Estimated by a model fitted to DFT

crystal	space group	system	method	remark	result
h-BN	P63/mmc	Ca_{B}-H_{i}	ML-estimated HSE06	shallow levels aren't counted	(0/2-) thermodynamic transition level above the valence band edge 5.01 eV
alpha-quartz SiO2	-	Ga_{O}-K_{Si}	ML-predicted HSE06	shallow levels aren't counted	(3+/2+) thermodynamic transition level above the valence band edge 1.26 eV
4H-SiC	P63mc	Lu_{C}-Mg_{Si}	ML-predicted HSE06	shallow levels aren't counted	(2+/+) thermodynamic transition level above the valence band edge 0.7 eV
zinc blende BAs	-	Li_{B}-F_{i}	estimated HSE06	shallow levels aren't counted	(0/-) thermodynamic transition level above the valence band edge 0.66 eV
alpha-Al2O3	-	As_{O}-P_{O}	surrogate HSE06	shallow levels aren't counted	(5+/4+) thermodynamic transition level above the valence band edge 0.43 eV
zinc blende SiGe	-	Ga_{Si}-Mg_{Ge}, an ordered alloy	estimated HSE06	shallow levels aren't counted	(0/-) thermodynamic transition level above the valence band edge 0.14 eV
m-HfO2	-	In_{Hf}-N_{i}	ML-predicted HSE06	shallow levels aren't counted	(2+/+) thermodynamic transition level above the valence band edge 1.36 eV
C	Fd-3m	Ge on C's site next to a vacancy of C	ML-predicted HSE06	shallow levels aren't counted	(0/-) thermodynamic transition level above the valence band edge 1.85 eV
ZrHfO4	Pc	Al_{Hf}-As_{Hf}, an ordered alloy	surrogate HSE06	shallow levels aren't counted	(+/0) thermodynamic transition level above the valence band edge 0.92 eV
Si	-	Lu_{Si}-Pd_{Si}	estimated HSE06	shallow levels aren't counted	(0/-) thermodynamic transition level above the valence band edge 0.86 eV
wurtzite BeO	P63mc	vacancy of O next to interstitial Cu	ML-estimated HSE06	shallow levels aren't counted	(2-/3-) thermodynamic transition level above the valence band edge 8.35 eV
α-quartz GeO2	P3121	Li_{Ge}-Y_{Ge}	surrogate HSE06	shallow levels aren't counted	(+/0) thermodynamic transition level above the valence band edge 1.35 eV
hexagonal La2O3	P-3m1	B_{La}-Mn_{La}	ML-estimated HSE06	shallow levels aren't counted	(4+/3+) thermodynamic transition level above the valence band edge 0.27 eV
AlAs	-	Cl_{As}-Se_{As}	estimated HSE06	shallow levels aren't counted	(3+/+) thermodynamic transition level above the valence band edge 0.93 eV
AlN	-	Ba_{Al}-Sr_{Al}	ML-HSE06	shallow levels aren't counted	(0/-) thermodynamic transition level above the valence band edge 1.47 eV
wurtzite GaN	P63mc	Ba on Ga's site next to a vacancy of Ga	surrogate HSE06	shallow levels aren't counted	(0/-) thermodynamic transition level above the valence band edge 1.75 eV
cassiterite (SnO2)	-	gallium atom occupying a tin lattice site adjacent to vanadium at an interstitial site	ML-HSE06	shallow levels aren't counted	(2+/+) thermodynamic transition level above the valence band edge 2.52 eV
MgO	-	Sc_{Mg}-Cl_{i}	ML-predicted HSE06	shallow levels aren't counted	(+/0) thermodynamic transition level above the valence band edge 3.71 eV
CdTe	-	W_{Cd}-Te_{i}	ML-HSE06	shallow levels aren't counted	(+/0) thermodynamic transition level above the valence band edge 0.92 eV
GaP	-	Li_{Ga}-N_{i}	surrogate HSE06	shallow levels aren't counted	(2-/3-) thermodynamic transition level above the valence band edge 2.18 eV
rutile TiO2	P42/mnm	Be_{i}-Cl_{i}	estimated HSE06	shallow levels aren't counted	(2+/+) thermodynamic transition level above the valence band edge 2.64 eV
2H-WSe2	-	Ge_{W}-Co_{i}	ML-HSE06	shallow levels aren't counted	(0/-) thermodynamic transition level above the valence band edge 0.31 eV
monoclinic ZrO2	P21/c	Fe on Zr's site next to Li on Zr's site	ML-HSE06	shallow levels aren't counted	(4-/5-) thermodynamic transition level above the valence band edge 3.97 eV
tetragonal TiSrO3	I4/mcm	Mg_{Ti}-Cr_{i}	ML-HSE06	shallow levels aren't counted	(3+/+) thermodynamic transition level above the valence band edge 0.57 eV
ZnO	-	Mg_{Zn}-N_{i}	ML-predicted HSE06	shallow levels aren't counted	(+/0) thermodynamic transition level above the valence band edge 1.04 eV
HfSiO4	I41/amd	F_{O}-P_{O}	ML-predicted HSE06	shallow levels aren't counted	(6+/4+) thermodynamic transition level above the valence band edge 1.22 eV
bixbyite Y2O3	-	N_{O}-Fe_{i}	ML-estimated HSE06	shallow levels aren't counted	(0/-) thermodynamic transition level above the valence band edge 4.24 eV
cubic In2O3	-	F_{i}-N_{i}	estimated HSE06	shallow levels aren't counted	(+/0) thermodynamic transition level above the valence band edge 1.68 eV
cubic Sc2O3	Ia-3	Ti_{Sc}-Zr_{Sc}	surrogate HSE06	shallow levels aren't counted	(0/-) thermodynamic transition level above the valence band edge 5.38 eV
CuAu-I ordered GaInAs2	P-4m2	C_{As}-Li_{Ga}, an ordered alloy	ML-HSE06	shallow levels aren't counted	(0/-) thermodynamic transition level above the valence band edge 0.13 eV